Estimates from a network trained on simulations for real and hypothetical materials:

We ran ML-r2SCAN+U on Co3Ge2Nb2O12 (C2/m) and found that its bulk modulus is 186 GPa.